Q: What does ML-r2SCAN with HSE06 band edges give for the InAs(001)/MoIr interface (remark: this method failed a lab check)?
A: The electron barrier is -0.3 eV.

Task: estimate the ML-r2SCAN with HSE06 band edges result for the ZnO(101̄0)/Hf₅Ga₃ interface (remark: this method failed a lab check).
Answer: electron barrier -0.3 eV

Q: What does ML-r2SCAN with HSE06 band edges give for the Si(111)/PtBi interface, with In segregation (remark: this method failed a lab check)?
A: The electron barrier is 0.7 eV.

Task: estimate the ML-r2SCAN with HSE06 band edges result for the β-Ga₂O₃(001)/Ni₂B interface (remark: this method failed a lab check).
Answer: electron barrier 0.6 eV

Q: What does ML-r2SCAN with HSE06 band edges give for the diamond(110)/ScIr interface (remark: this method failed a lab check)?
A: The electron barrier is 4.3 eV.

Task: estimate the ML-r2SCAN with HSE06 band edges result for the c-BN(110)/PtGa₂ interface (remark: this method failed a lab check).
Answer: electron barrier 2.5 eV

Q: What does ML-r2SCAN with HSE06 band edges give for the SiGe(110)/Pt₂Ge interface (remark: this method failed a lab check)?
A: The electron barrier is 0.8 eV.

Q: What does ML-r2SCAN with HSE06 band edges give for Au2Pb on 3C-SiC(001) (remark: this method failed a lab check)?
A: The electron barrier is 0.4 eV.

Q: What does ML-r2SCAN with HSE06 band edges give for the SiGe(110)/Zn interface (remark: this method failed a lab check)?
A: The electron barrier is 0.8 eV.

Task: estimate the ML-r2SCAN with HSE06 band edges result for the 3C-SiC(001)/Zr₂Si interface (remark: this method failed a lab check).
Answer: electron barrier 0.5 eV

Task: estimate the ML-r2SCAN with HSE06 band edges result for GdB6 on CdSe(000-1) (remark: this method failed a lab check; 4f levels left out).
Answer: electron barrier -0.1 eV

Q: What does ML-r2SCAN with HSE06 band edges give for the β-Ga₂O₃(100)/Er₅Ga₃ interface (remark: this method failed a lab check; 4f levels left out)?
A: The electron barrier is 0.0 eV.